Output of a DFT surrogate (not first-principles results):

1. Sn₂TeSe (space group No. 166): ML-r2SCAN+rVV10 compression modulus 51.1 GPa